Machine-learning estimates, not calculations

Fm-3m Pd(110) on Fm-3m RbBr(100) | surrogate r2SCAN+rVV10 (remark: this method failed a lab check: work of separation) | ideal work of separation: 0.62 J m-2